Predictions of a model fitted to DFT for materials that may not exist.

Task: estimate the ML-r2SCAN+U result for W₂Nb₂O₁₁ (#12).
Answer: formation energy -2.51 eV atom⁻¹

Q: What does an ML model of the study of adsorption in HSE06+D4 (starting from r2SCAN's structures) give for the (01-12) surface of V5Ga2C3 (R-3m)?
A: The COOH adsorption energy (HSE06+D4) is -1.64 eV.

Task: estimate the ML-r2SCAN result for NbHf₂In₂Se₆ (#155).
Answer: plasma frequency 1.93 eV

Task: estimate the ML-r2SCAN result for a neutral vacant Ga site (Va_Ga) in GaW₃B₃ (#63) (Ga-rich).
Answer: ΔEf -0.38 eV

Task: estimate the ML-r2SCAN result for Y₂Ba₃Si₂SN₂O₆ (#123) (at 300 K).
Answer: isotope-pure lattice thermal conductivity (LTC) 3.09 W/(m·K)

Q: What does ML-r2SCAN give for N-doped Au at 500 K?
A: The Gibbs energy of GB segregation is -0.35 eV.

Q: What does ML-r2SCAN+rVV10 give for the (102) surface plane of CuLaFS (#14)?
A: The surface energy σ is 0.78 J m⁻².

Task: estimate the ML-r2SCAN result for a dilute Si solute in Re (P63/mmc).
Answer: E_sol relative to the pure solute element 0.02 eV